Estimated by a model fitted to DFT

Q: What does estimated r²SCAN+rVV10 give for the CaO$_2$(001)/SrGeTeO$_6$(11-20) interface?
A: The W$_{sep}$ is 0.7 J/m^2.

Q: What does estimated r²SCAN+rVV10 give for the RuIn$_3$(101)/InGaP$_2$(100) [zincblende (110)] interface?
A: The W$_{sep}$ is 1.5 J/m^2.

Q: What does estimated r²SCAN+rVV10 give for P-3m1 HfTe2(0001) on P4/mmm MnIr(112)?
A: The W$_{sep}$ is 1.3 J/m^2.

Q: What does estimated r²SCAN+rVV10 give for the PtAl(110)/CuInO$_2$(11-20) interface (remark: this method failed a lab check: work of separation)?
A: The W$_{sep}$ is 2.4 J/m^2.

Task: estimate the estimated r²SCAN+rVV10 result for P63/mmc Nd(0001) on P63/m Ti3Se4(10-10).
Answer: W$_{sep}$ 2 J/m^2

Q: What does estimated r²SCAN+rVV10 give for Im-3m Li(100) on P4/mmm NbIr(101)?
A: The W$_{sep}$ is 2 J/m^2.

Q: What does estimated r²SCAN+rVV10 give for the Mo$_5$Si$_3$(101) (W5Si3 structure)–AgMg(110) interface (remark: this method has passed no lab check, and failed one on pairs that react)?
A: The W$_{sep}$ is 2.4 J/m^2.

Task: estimate the estimated r²SCAN+rVV10 result for the PtAl(111)/AcH$_2$(111) interface.
Answer: W$_{sep}$ 2.9 J/m^2

Q: What does estimated r²SCAN+rVV10 give for the MnIr(101)/TaRu(110) interface?
A: The W$_{sep}$ is 4.7 J/m^2.

Task: estimate the estimated r²SCAN+rVV10 result for the IrSi(101)/Cr$_2$AlC(0001) interface.
Answer: W$_{sep}$ 4.8 J/m^2

Q: What does estimated r²SCAN+rVV10 give for the Tb(10-11)/cubic TaN(100) interface?
A: The W$_{sep}$ is 2.8 J/m^2.

Task: estimate the estimated r²SCAN+rVV10 result for the SrRuO$_3$(010)/Na$_2$O(110) interface (remark: this method failed a lab check: work of separation).
Answer: W$_{sep}$ 1.8 J/m^2

Task: estimate the estimated r²SCAN+rVV10 result for the RuAl(110)/NaHF$_2$(11-20) interface (remark: this method failed a lab check: work of separation).
Answer: W$_{sep}$ 0.5 J/m^2

Task: estimate the estimated r²SCAN+rVV10 result for the YF$_3$(010)/CsH(100) interface.
Answer: W$_{sep}$ 0.3 J/m^2

Q: What does estimated r²SCAN+rVV10 give for the WP$_2$(021)/ZrMo$_2$(110) interface?
A: The W$_{sep}$ is 4.4 J/m^2.

Task: estimate the estimated r²SCAN+rVV10 result for the YCu$_5$(0001)/hexagonal Co(0001) interface.
Answer: W$_{sep}$ 3.7 J/m^2

Q: What does estimated r²SCAN+rVV10 give for the Li$_3$TaO$_4$(001)/ZnAl$_2$Te$_4$(100) interface?
A: The W$_{sep}$ is 0.3 J/m^2.

Task: estimate the estimated r²SCAN+rVV10 result for Im-3 IrAs3(110) on C2/c Ta2O5(111).
Answer: W$_{sep}$ 0.9 J/m^2

Q: What does estimated r²SCAN+rVV10 give for the Pd$_2$B(010)/Ni$_2$B(101) interface?
A: The W$_{sep}$ is 3.8 J/m^2.

Q: What does estimated r²SCAN+rVV10 give for the SiGe(110)/K$_3$P(0001) interface?
A: The W$_{sep}$ is 0.7 J/m^2.

Task: estimate the estimated r²SCAN+rVV10 result for the Pt$_2$Ge(11-21)/ZrIr$_3$(111) interface.
Answer: W$_{sep}$ 3.8 J/m^2

Task: estimate the estimated r²SCAN+rVV10 result for Fm-3m Cu(110) on Pmmn Ag3Sn(001).
Answer: W$_{sep}$ 2.3 J/m^2

Q: What does estimated r²SCAN+rVV10 give for Pm-3m TbHg(111) on Pm-3m Na3OCl(100) (remark: this method failed a lab check: work of separation)?
A: The W$_{sep}$ is 1.8 J/m^2.

Task: estimate the estimated r²SCAN+rVV10 result for the Hf(0001)/TmIn$_3$(110) interface.
Answer: W$_{sep}$ 2.7 J/m^2

Q: What does estimated r²SCAN+rVV10 give for the ScRh$_3$(111)/ScCl$_3$(0001) interface (remark: this method failed a lab check: work of separation)?
A: The W$_{sep}$ is 0.5 J/m^2.

Task: estimate the estimated r²SCAN+rVV10 result for the W$_2$C(101)/Tl(10-11) interface.
Answer: W$_{sep}$ 2.2 J/m^2

Q: What does estimated r²SCAN+rVV10 give for the MgB$_2$(10−11) (aluminium diboride structure)–Bi(0001) interface (remark: this method has passed no lab check, and failed one on pairs that react)?
A: The W$_{sep}$ is 0.9 J/m^2.

Q: What does estimated r²SCAN+rVV10 give for the HfS$_3$(001)/WO$_3$(001) interface?
A: The W$_{sep}$ is 0.2 J/m^2.

Task: estimate the estimated r²SCAN+rVV10 result for the NdZn(110)/AlB$_2$(0001) interface.
Answer: W$_{sep}$ 3.1 J/m^2

Q: What does estimated r²SCAN+rVV10 give for the NiSb(10-11)/ZrTe(10-10) interface?
A: The W$_{sep}$ is 1.2 J/m^2.

Q: What does estimated r²SCAN+rVV10 give for the ZrH$_2$(101)/NdMg$_2$(110) interface?
A: The W$_{sep}$ is 1.7 J/m^2.

Q: What does estimated r²SCAN+rVV10 give for I4/mcm Ta2Si(101) on Pm-3m MgAu(111)?
A: The W$_{sep}$ is 2.7 J/m^2.